Crystal & Symmetry & System & Theory & Remark & Result \\
\hline
interface of BiGaO$_3$ with NaTa$_{0.5}$Sb$_{0.5}$O$_3$ on a (001) PrScO$_3$ substrate & - & - & an ML model of a dielectric-dependent hybrid+SOC & this method failed a lab check & electron barrier from the first layer into the second 0.45 eV \\
Ti4Ga8Ge2Sb3As7Rh4 & Pm & - & ML-r²SCAN & without LO-TO splitting & top optical phonon 311 cm⁻¹ \\
Au$_2$AlLa$_8$ & C2/m, No. 12 & - & ML-r²SCAN & - & predicted band gap 0.00 eV \\
Ga$_2$AsP(100) [zincblende (110)]/AlSb(110) & - & - & ML-r²SCAN+rVV10 & this method failed a lab check & work of separation 0.94 J/m² \\
WIn$_7$Mg$_8$F$_{40}$ & C2, No. 5 & - & ML-HSE & - & electronic permittivity 2.25 \\
interface of β-Al$_{1.25}$In$_{0.5}$Ga$_{0.25}$O$_3$ with β-Ga$_2$O$_3$ on a (001) β-Al$_{0.5}$Ga$_{1.5}$O$_3$ substrate & - & - & an ML model of a dielectric-dependent hybrid+SOC & this method failed a lab check & electron barrier from the first layer into the second -0.39 eV \\
amorphous Ge33Si33Se34 & - & - & ML-r²SCAN+D3 & a learned potential made the glass & formation energy -0.15 eV/atom \\
Ra3Lu3Be2Au3Se11 & Cmcm & - & ML-HSE & - & predicted band gap 2.13 eV \\
a-Ga$_{28}$Sb$_{11}$Se$_{61}$ & - & - & ML-r²SCAN with HSE06's shift & a learned potential made the glass; this method failed a lab check & predicted Tauc gap 1.66 eV \\
FrBa4Sn3 & I4/mcm & (112) surface & ML-r²SCAN+rVV10 & - & work function 2.06 eV \\
CoMgSi$_2$ & P2$_1$/m, No. 11 & (100) facet & ML-r²SCAN & - & surface energy 1.21 J/m² \\
InKSe$_2$ & Pbca, No. 61 & - & ML-r²SCAN & - & energy of formation -1.08 eV per atom \\